Q: What does ML-DFT-r2SCAN give for MgZn2-type TmOs₂ (remark: probably metallic, and in good metals electrons carry most of the heat)?
A: The minimal lattice thermal conductivity (k_min) is 0.645 W m⁻¹ K⁻¹.

Q: What does ML-r²SCAN with HSE06 band edges give for interstitial As in MgSiAs2 [I-42d] (remark: further charges may be stable)?
A: The (+1/0) defect level below the bottom of the conduction band is 1.03 eV.

Task: estimate the ML-DFT-r2SCAN result for HfMnZn2IrPd3 [P4/mmm].
Answer: imaginary part of the interband dielectric function at 0.75 eV 39.5

Q: What does ML-DFT-r2SCAN give for Sr₂AgZn₂ [C2/m, #12]?
A: The visible light transmittance of a 10 nm film is 42.4 %.

Task: estimate the ML-r²SCAN+rVV10 and r²SCAN result for Na₂Tl₂InBiS₇ [R3m, #160].
Answer: (k_t²)_max 2.97 %

Task: estimate the ML-DFT-r2SCAN result for Ba4ZnMg3 [Pmm2].
Answer: lowest volume plasmon energy Ep 7.7 eV

Q: What does ML-DFT-r2SCAN give for VRuRhGe [F4̄3m, #216]?
A: The visible light transmittance of a 10 nm film is 12.6 %.

Task: estimate the ML-r²SCAN+rVV10 result for Pd(110) [Fm3̄m] with a LaMg(100) [Pm3̄m] overlayer.
Answer: Φ(LaMg) − Φ(Pd) -2.42 eV

Q: What does ML-r²SCAN+rVV10 give for CuZn(110) on top of V-terminated VB₂(0001) (aluminium diboride type) (remark: this method failed a lab check)?
A: The W_adh (upper limit 2 × metal surface energy) is 3.17 J/m2.

Q: What does ML-r²SCAN+rVV10 give for C₄H₁₂Mg₂F₄Sr₂O₄ [C2/c, #15]?
A: The Debye characteristic temperature is 413 K.

Q: What does ML-r²SCAN+rVV10 give for AlCu2SiNiTe3 [C2/m]?
A: The Poisson's ratio (μ) is 0.298.

Q: What does ML-r²SCAN+rVV10 shifted to the HSE06 gap give for K4SnO3 [P21]?
A: The index of refraction at 589 nm is 1.94.

Task: estimate the ML-r²SCAN+U result for Cs₂NpBr₄F₂ [C2/m, #12].
Answer: energy of the lowest non-ferromagnetic order relative to the ferromagnetic state 0 meV per magnetic atom

Q: What does ML-DFT-r2SCAN give for a neutral Mn vacancy in SnMnO4 [I41md] (Mn-rich)?
A: The net moment change is 2.11 μB.

Q: What does ML-r²SCAN+rVV10 give for RbHoZnTe₃ [Cmcm, #63] (evaluated at temperature T = 300 K)?
A: The median group velocity of heat-carrying phonons is 1.37 km/s.

Task: estimate the ML-r²SCAN shifted to the HSE06 gap + SOC result for C8H2Cl5N [P21/m].
Answer: estimated onset–gap separation (E_onset − E_gap) 0.101 eV